{"formula": "Ba5Sn3", "sg": "P-62m", "xc": "ML-r2SCAN+rVV10", "largest phonon band gap [1/cm]": 6}
{"formula": "PtSnSe", "sg": "Pca2₁, #29", "xc": "ML-r2SCAN", "largest phonon band gap [1/cm]": 3}